Surrogate-model predictions

At the ML-HSE06 level, the N-N pair (N_{i}–N_{i}) in baddeleyite-type hafnium oxide shows a pair binding energy (energy released on pairing) for N_{i}′ + N_{i}′ -> (N_{i}–N_{i})′′ of 0.64 eV.
At the ML-estimated HSE06 level, the B-Mo pair (B_{C}–Mo_{Si}) in 4H-silicon carbide shows a pair binding energy (energy released on pairing) for neutral pair from neutral constituents of 2.07 eV.
According to surrogate HSE06, the As-Ta pair (As_{Ge}–Ta_{Ge}) in diamond-cubic germanium has a pair binding energy (energy released on pairing) for Fermi energy at the valence band edge of -0.22 eV.
According to estimated HSE06, Se on N's site next to a vacancy of Si in β-Si3N4 [P63/m] has a pair binding energy (energy released on pairing) for Fermi energy at the conduction band edge of 2.23 eV.
According to estimated HSE06, the As-N pair (As_{O}–N_{O}) in theta-alumina [C2/m] has a pair binding energy (energy released on pairing) for As_{O}^• + N_{O}^× -> (As_{O}–N_{O})^• of 1.87 eV.